# Learned estimates of DFT results for real and hypothetical materials (not first-principles results)

AlAuCo in P213 was studied in ML-r2SCAN, where its bulk resistivity at room temperature equals 38 μΩ cm.